These calculated values have been blurred a little, so none is exact

At the approximate HSE06 level, Zr on Hf's site next to interstitial O in monoclinic HfO2 (P21/c) shows an E_bind ((Zr_{Hf}-O_{i})^2- from Zr_{Hf}^0 + O_{i}^2-, energy cost of separating the pair) of 0.46 eV.